Li2Ti4O9 [P63/m]
functional: ML-DFT (r2SCAN)
E_coh: 6.26 eV atom⁻¹

RbKVCl4 [Pmmm, No. 47]
functional: ML-r²SCAN+rVV10
E_coh: 3.75 eV atom⁻¹

K3ClBr2 [Imm2, No. 44]
functional: ML-r²SCAN+rVV10
E_coh: 3.23 eV atom⁻¹

C4H6RhO3 [P42/mcm, No. 132]
functional: ML-r²SCAN+rVV10
E_coh: 4.62 eV atom⁻¹